# Output of a DFT surrogate

ML-DFT-r2SCAN gives ordered K$_2$Rb$_2$Zn$_{1.5}$Cd$_{1.5}$S$_5$ [P-1, triclinic] a G of 12.6 GPa. ML-DFT-r2SCAN predicts that IrLa$_3$Ge$_2$ [Pnma, orthorhombic] has a G of 27.5 GPa. ML-DFT-r2SCAN predicts that SrTeInSb [R3m] has a G of 16.4 GPa. ML-DFT-r2SCAN predicts that InMnCr$_2$N [Amm2, orthorhombic] has a G of 67 GPa. ML-DFT-r2SCAN gives scandium trialuminide [I4/mmm, tetragonal] a G of 76 GPa. ML-DFT-r2SCAN predicts that Sc$_2$B$_3$C$_3$ [P6$_3$/mcm, hexagonal] has a G of 174 GPa. ML-DFT-r2SCAN predicts that PbScOF3 [P4/nmm] has a G of 40.0 GPa. ML-r²SCAN+rVV10 predicts that KCs$_5$I$_6$ [C2/m, monoclinic] has a G of 4.87 GPa.